Neural-network predictions for known or invented materials (not first-principles results).

[ML-r2SCAN meta-GGA] LaMg4Ga (Pmma): predicted VBM–CBM gap = 0.00 eV